- Ag6SrIn2 [C2/m, #12]: ML-r²SCAN formation energy -0.15 eV per atom
- glassy Al2O3–ZrO2–Nb2O5 (31 mol% Al2O3, 59.2 mol% ZrO2, 9.9 mol% Nb2O5): ML-r²SCAN+rVV10 (remark: a learned potential made the glass) formation energy -3.35 eV/atom
- LaSc [I4/mmm, #139]: ML-PBEsol phonon-limited resistivity at 300 K 72 μΩ cm
- Be(0001)/CaO(001): ML-r²SCAN+rVV10 with HSE06 band edges electron barrier 3.66 eV
- InVO4(001) covered by Al(111): ML-r²SCAN+rVV10 with HSE06 band edges (remark: this method failed a lab check) electron barrier 0.85 eV
- amorphous Sr47Ba32P13K8 oxide: ML-r²SCAN+rVV10 (remark: a learned potential made the glass) formation energy -2.91 eV/atom
- Sn4WC3O12 [Cm, #8]: ML-r²SCAN electronic permittivity 4.17
- BaGaON [Pca21, #29]: ML-r²SCAN mean lattice thermal conductivity with one isotope of each element at 300 K by the Boltzmann equation in r2SCAN 2.88 W/(m K)
- CsKRbO [P-1, #2]: ML-r²SCAN+rVV10 predicted band gap 0.00 eV
- In0.5625Al0.1875Ga0.25As/In0.6875Al0.125Ga0.1875As0.3125P0.6875 interface, strained to InP (001): ML-HSE06 + spin-orbit coupling (remark: this method failed a lab check) hole barrier from the first layer into the second 0.20 eV
- bilayer AlGeTe3: ML-r²SCAN+rVV10 (remark: this method failed a lab check) work of separation 0.249 J/m²
- Ag2BeSiTe4 [I-4, #82]: ML-r²SCAN static dielectric constant 10.6
- ordered Tb6Cd0.5Mg22.5 [R3m, #160]: ML-r²SCAN bulk modulus 41.6 GPa
- glassy As9Sb33Te58 (at.%): ML-r²SCAN+rVV10 (remark: a learned potential made the glass) Young's modulus 20.8 GPa
- GeSb2Te4(0001) covered by LaZn5(10-10): ML-r²SCAN+rVV10 with HSE06 band edges (remark: this method failed a lab check) electron barrier 0.00 eV
- glassy ZnO–SiO2–In2O3 (70.9 mol% ZnO, 23.3 mol% SiO2, 5.8 mol% In2O3): ML-r²SCAN+rVV10 (remark: a learned potential made the glass) density 4.90 g/cm³